Estimated by a model fitted to DFT

ML-predicted HSE06 run on 2H-MoS2 in P63/mmc, N_S-O_i pair finished: binding energy of the neutral pair = 0.55 eV
estimated HSE06 run on α-quartz SiO2 in P3221, nearest-neighbor pair of Se on the O site and substitutional Cu on the Si sublattice finished: charge-neutral pair binding energy = 4.54 eV
ML-estimated HSE06 run on α-Al2O3, B on Al's site next to interstitial N finished: defect-pair binding energy for B_Al(+1) + N_i(+2) → B_Al–N_i(+3) = 1.76 eV
surrogate HSE06 run on rutile SnO2, Mg on Sn's site next to a vacancy of Sn finished: energy released by the reaction Mg_Sn(-2) + v_Sn(-1) → Mg_Sn–v_Sn(-3) = 0.13 eV
surrogate HSE06 run on wurtzite GaN in P63mc, complex of a La_Ga substitution and yttrium at a gallium site finished: association energy for La_Ga(0) + Y_Ga(0) → La_Ga–Y_Ga(0) = -0.05 eV
ML-estimated HSE06 run on fluorite CeO2, complex of W substituting for Ce and one Ga atom in place of a host O atom at nearest-neighbour separation finished: complex binding energy, Ga_O(0) + W_Ce(+2) → Ga_O–W_Ce(+2) = 1.41 eV
surrogate HSE06 run on InGaZnO4 in P2/m, 1NN complex of one Ge atom in place of a host Zn atom with a single Ge atom replacing Zn, an ordered alloy finished: neutral binding energy = -1.03 eV
ML-predicted HSE06 run on Ge-I, single Zn atom replacing Ge immediately neighbouring the Sn-on-Ge substitution finished: binding energy of the complex formed via Sn_Ge(0) + Zn_Ge(-2) → Sn_Ge–Zn_Ge(-2) = -0.08 eV
estimated HSE06 run on diamond cubic Si in Fd-3m, Fe on Si's site next to interstitial Co finished: fixed-charge binding energy for Fe_Si(0) + Co_i(0) → Fe_Si–Co_i(0) = 0.42 eV
surrogate HSE06 run on monoclinic HfO2 in P21/c, substitutional Lu on the Hf site directly beside one Mn atom in place of a host Hf atom finished: binding energy of the pair in charge state -1 = 0.13 eV
surrogate HSE06 run on MgO in Fm-3m, nearest-neighbor pair of lutetium at a magnesium site and boron in place of one magnesium atom finished: binding energy, neutral complex from neutral partners = 1.44 eV
surrogate HSE06 run on c-In2O3, C_In-W_In complex finished: binding energy of the +1 complex = 0.89 eV